{"formula": "Cmcm YSi(001) on P3221 SiO2(10-10)", "xc": "ML-r2SCAN+rVV10 with HSE06 band edges", "remark": "this method failed a lab check", "n-SBH [eV]": 2.88}
{"formula": "Be2GeON2", "sg": "P-4m2", "xc": "ML-r2SCAN meta-GGA", "heat of formation [eV per atom]": -1.46}
{"formula": "NbFe₆Al₆", "sg": "P6/mmm", "case": "interchange of one Fe atom and one Nb atom, charge: 0", "xc": "ML-r2SCAN meta-GGA", "formation energy of a close antisite pair [eV]": 1.43}
{"formula": "Hf₈Fe₄BrN₂O", "sg": "Pmn2₁", "xc": "ML-r2SCAN meta-GGA", "ħω_p [eV]": 1.78}
{"formula": "ordered Mg₀.₅Zn₀.₅F₂", "sg": "I4̄m2", "xc": "ML-r2SCAN meta-GGA", "heat of formation [eV per atom]": -3.18}
{"formula": "amorphous In47B33Zn20 oxide", "xc": "ML-r2SCAN meta-GGA", "remark": "a learned potential made the glass", "static relative permittivity": 11.9}
{"formula": "In₂As₃N₇", "sg": "P4̄2₁m", "xc": "ML-r2SCAN meta-GGA", "ε_elec from r2SCAN": 6.10}
{"formula": "Y₂O₃", "sg": "Ia3̄", "case": "Mg substitutional on Y (Mg_Y)", "xc": "ML-r2SCAN with HSE06 band edges", "remark": "further charges may be stable", "(0/−) defect level above the top of the valence band [eV]": 1.22}
{"formula": "GaPO₄(011̄2)–Au(001) interface", "xc": "ML-r2SCAN+rVV10", "remark": "this method failed a lab check", "ideal work of separation [J m⁻²]": 0.59}
{"formula": "Zn₂VN₃", "sg": "Cmc2₁", "case": "S substitutional on N (S_N), under the most favorable growth conditions for the defect", "xc": "ML-r2SCAN with HSE06 band edges", "remark": "further charges may be stable", "defect formation energy E^f for a mid-gap Fermi level [eV]": 1.24}
{"formula": "BaS₃", "sg": "P4̄2₁m", "case": "As substitutional on S (As_S)", "xc": "ML-DD-RSH-CAM", "remark": "further charges may be stable", "(0/−) defect level above the top of the valence band [eV]": 1.53}
{"formula": "CoH16C8O2Br2", "sg": "P-1", "case": "(010) surface", "xc": "ML-r2SCAN+rVV10", "E_surf [J m⁻²]": 0.13}
{"formula": "Y₄Ni₃Ge", "sg": "Pmm2", "case": "(012) surface plane", "xc": "ML-r2SCAN meta-GGA", "E_surf [J m⁻²]": 1.19}
{"formula": "AcNi₂Ge", "sg": "R3̄m", "xc": "ML-r2SCAN meta-GGA", "predicted E_g [eV]": 0.00}
{"formula": "SrPbTe2", "sg": "P4/mmm", "xc": "ML-r2SCAN+rVV10", "hole effective mass m_p* [mₑ]": 0.230}
{"formula": "NiCo₃As₃S₅", "sg": "R3", "case": "neutral Co monovacancy (V_Co), Co-rich", "xc": "ML-r2SCAN+rVV10", "formation energy E_f [eV]": 1.85}
{"formula": "Cs₃AuSn₄", "sg": "Pmmn", "xc": "ML-r2SCAN meta-GGA", "shear modulus [GPa]": 6.6}
{"formula": "BiCe₃Te₆", "sg": "R3̄m", "case": "Te diffusion via vacancies, ion charge: -2, path: the easiest", "xc": "ML-HSE06 on a learned potential's paths", "migration barrier E_m [eV]": 0.83}
{"formula": "Ca3Ti2BeIn4Ga7", "sg": "Immm", "xc": "ML-r2SCAN meta-GGA", "predicted E_g [eV]": 0.00}
{"formula": "Al₀.₁₂₅Ga₀.₈₇₅As₀.₆₂₅P₀.₃₇₅/GaAs₁₋ₓSbₓ (x = 0.5) grown on In₀.₅Al₀.₅P(001)", "xc": "ML-HSE06 + SOC", "remark": "this method failed a lab check", "CBO (second layer relative to the first layer) [eV]": -0.04}
{"formula": "MgPbSe₂", "sg": "R3", "xc": "ML-r2SCAN+rVV10", "electron band mass [mₑ]": 0.48}
{"formula": "Sb2OS2", "sg": "R-3m", "xc": "ML-r2SCAN and r2SCAN+rVV10", "high-frequency dielectric constant ε_∞": 12.1}
{"formula": "a-Ga₀.₁₇Ge₀.₁₉Te₀.₆₄", "xc": "ML-r2SCAN+rVV10", "remark": "a learned potential made the glass", "density [g/cc]": 5.36}
{"formula": "V₂N", "sg": "P4₂/mnm", "case": "(101) surface plane", "xc": "ML-DFT (PBEsol)", "work function Φ [eV]": 3.53}